These calculated values have been blurred a little, so none is exact

Q: What does approximate HSE06 hybrid DFT give for a Mg substitutional on Hf next to a Si substitutional on Hf (Mg(Hf)–Si(Hf)) in HfO2 in Pca2_1 (remark: some electrons of Mg_Hf–Si_Hf(-4) may be the host's own; Mg_Hf–Si_Hf(-4) may not be converged)?
A: The (3-/4-) thermodynamic transition level above the valence band edge is 5.55 eV.